# Values estimated by a neural network for known or invented materials (not calculations)

MgHfZn2 (No. 123) by ML-r2SCAN meta-GGA => lowest principal unscreened plasma frequency 4.7 eV
Pd12AuSn3 (P4/mmm) by ML-r2SCAN meta-GGA => lowest principal unscreened plasma frequency 2.6 eV
MgPd2Si2 (No. 12) by ML-r2SCAN meta-GGA => lowest principal unscreened plasma frequency 4.7 eV
Zn5MoAl2 (No. 115) by ML-r2SCAN meta-GGA => lowest principal unscreened plasma frequency 3.4 eV
Ba2Ag3Ni4Al (P-4m2) by ML-r2SCAN meta-GGA => lowest principal unscreened plasma frequency 2.4 eV
Sr2Li4Sb3P (No. 115) by ML-r2SCAN+rVV10 => lowest principal unscreened plasma frequency 0.6 eV
CaSiBi2 (No. 63) by ML-r2SCAN+rVV10 => lowest principal unscreened plasma frequency 2.2 eV
SrIr2Si2 (No. 129) by ML-r2SCAN meta-GGA => lowest principal unscreened plasma frequency 2.2 eV
La2Ir4AuP3 (No. 115) by ML-r2SCAN meta-GGA => lowest principal unscreened plasma frequency 2.1 eV
Co2Ga (No. 139) by ML-r2SCAN meta-GGA => lowest principal unscreened plasma frequency 6.5 eV
Ba3LaCo8 (R3m) by ML-r2SCAN meta-GGA => lowest principal unscreened plasma frequency 1.8 eV
LaCoNi2 (No. 166) by ML-r2SCAN meta-GGA => lowest principal unscreened plasma frequency 2.3 eV